Learned estimates of DFT results for real and hypothetical materials (not simulated directly):

Rh₂TaZn (I4/mmm), (1 0 3) slab; ML-r2SCAN; vacuum work function: 4.35 eV
Cu₅Si (C2/m), (0 2 3) slab; ML-RPBE; vacuum work function: 4.67 eV